## ZnMgSe (Zn content 81.25%)/In0.1875Al0.75Ga0.0625As0.9375Sb0.0625 heterostructure (substrate: GaAs(001))
ML-HSE06+SOC results
remark: this method failed a lab check
electron barrier from the first layer into the second: 0.2 eV

## hexagonal Ti2AlC (0001) with a cubic hafnium oxide (111) overlayer
ML-r2SCAN+rVV10 results
remark: this method failed a lab check
work of separation: 2.9 J/m²